Estimated by a model fitted to DFT

Crystal; Method; Remark; Work of separation W_sep [J/m²]
orthorhombic TlAgTe(101) grown on monoclinic As2Te3(100); surrogate r2SCAN+rVV10; -; 0.29
hexagonal Pt2B(0001) grown on hexagonal ScAl3C3(0001); surrogate r2SCAN+rVV10; this method failed a lab check: work of separation; 2.34
rock-salt MgO(100) grown on rhombohedral KHoS2(0001); surrogate r2SCAN+rVV10; -; 0.19
tetragonal Nb4N5(001) grown on cubic Ca3SnO(100); surrogate r2SCAN+rVV10; this method failed a lab check: work of separation; 1.46
monoclinic Ni3Sn4(100) grown on tetragonal SrTiN2(001); surrogate r2SCAN+rVV10; this method failed a lab check: work of separation; 1.91
monoclinic Pd5B2(100) grown on delafossite PtCoO2(0001); surrogate r2SCAN+rVV10; -; 4.84
fcc Cu(111) grown on rhombohedral CuGaO2(11-20); surrogate r2SCAN+rVV10; this method failed a lab check: work of separation; 1.63
Fm-3m Pd(111) on I41md NbAs(001); surrogate r2SCAN+rVV10; -; 5.08
Fm-3m CaF2(111) on R-3 BiI3(0001); surrogate r2SCAN+rVV10; -; 0.21
hexagonal NbB2(0001) grown on trigonal Mg4Ta2O9(0001); surrogate r2SCAN+rVV10; this method failed a lab check: work of separation; 2.75
P63/mmc Ti3SiC2(0001) on R-3 La4Ti3O12(01-12); surrogate r2SCAN+rVV10; this method failed a lab check: work of separation; 2.13
cubic ScPt(110) grown on tetragonal Pd4S(110); surrogate r2SCAN+rVV10; -; 3.54